Machine-learning estimates, not calculations

[ML-r2SCAN+rVV10] LaTe(100) (Fm-3m)/Rh2P(111) (Fm-3m): work of separation = 2.1 J/m²
[ML-r2SCAN+rVV10] interface between Ni(111) and C49-structured TiSi2(111) (remark: this method has passed no lab check, and failed one on pairs that react): work of separation = 4.05 J/m²
[ML-r2SCAN+rVV10] ZrB2(10-11) (P6/mmm)/Ni5Ge3(100) (C2): work of separation = 4.16 J/m²
[ML-r2SCAN+rVV10] TaGe2(10-10) (P6222)/BaSnO3(100) (Pm-3m) (remark: this method failed a lab check: work of separation): work of separation = 2.37 J/m²
[ML-r2SCAN+rVV10] P42/n Hf3Ge(100) on Pm-3n Nb3Te(110): work of separation = 4.3 J/m²
[ML-r2SCAN+rVV10] Pnnm CrB4(001) on P-62m TaN(10-10): work of separation = 4.18 J/m²
[ML-r2SCAN+rVV10] RbI(110) (Fm-3m)/ScTaO4(110) (P2/c): work of separation = 0.59 J/m²
[ML-r2SCAN+rVV10] Sb2Te(0001) (P-3m1)/Ta5N6(0001) (P63/mcm): work of separation = 1.72 J/m²
[ML-r2SCAN+rVV10] ZrSi2(021) (Cmcm)/Os(0001) (P63/mmc): work of separation = 4.47 J/m²
[ML-r2SCAN+rVV10] ZrO2(100) (P42/nmc)/LuNbO4(010) (C2/c): work of separation = 1.21 J/m²
[ML-r2SCAN+rVV10] interface between Sr(001) and Ta-terminated tungsten carbide-structured TaN(0001) (remark: this method has passed no lab check, and failed one on pairs that react): work of separation = 2.14 J/m²
[ML-r2SCAN+rVV10] Nb3B4(001) (Immm)/Cu3PSe4(110) (Pmn21) (remark: this method failed a lab check: work of separation): work of separation = 2.65 J/m²
[ML-r2SCAN+rVV10] NbIr3(110) (Pm-3m)/FeB(001) (Pnma): work of separation = 4.57 J/m²
[ML-r2SCAN+rVV10] Ce(111) on Si2N2O(110) (sinoite structure) (remark: this method failed its lab check): work of separation = 2.62 J/m²
[ML-r2SCAN+rVV10] TaSi2(0001) (P6422)/V(110) (Im-3m): work of separation = 5.46 J/m²
[ML-r2SCAN+rVV10] W2C(010) (Pbcn)/Ba4Sb2O(101) (I4/mmm) (remark: this method failed a lab check: work of separation): work of separation = 1.82 J/m²
[ML-r2SCAN+rVV10] Ag2F(01-11) (P-3m1)/AlGaAs2(100) (P-4m2) [zincblende (110)] (remark: this method failed a lab check: work of separation): work of separation = 1.47 J/m²
[ML-r2SCAN+rVV10] HfS3(001) (P21/m)/MgCl2(0001) (P-3m1): work of separation = 0.2 J/m²
[ML-r2SCAN+rVV10] Cu3VSe4(110) (P-43m)/Ge(110) (Fd-3m): work of separation = 1.01 J/m²
[ML-r2SCAN+rVV10] TbMg(111) (Pm-3m)/YAlO3(110) (Pnma) (remark: this method failed a lab check: work of separation): work of separation = 1.98 J/m²
[ML-r2SCAN+rVV10] Zr5Si3(10-10) (P63/mcm)/Ga2AsP(100) (P-4m2) [zincblende (110)] (remark: this method failed a lab check: work of separation): work of separation = 2.6 J/m²
[ML-r2SCAN+rVV10] Ru(0001) (P63/mmc)/VTc(111) (Pm-3m): work of separation = 5.24 J/m²
[ML-r2SCAN+rVV10] Pt(110) (Fm-3m)/Li2S(110) (Fm-3m) (remark: this method failed a lab check: work of separation): work of separation = 2.06 J/m²
[ML-r2SCAN+rVV10] LaH2(111) (Fm-3m)/Ta6S(001) (C2/c): work of separation = 2.1 J/m²